Within ML-r²SCAN+rVV10, SrCsAs (No. 129) is found to have an estimated electronic band gap of 1.56 eV.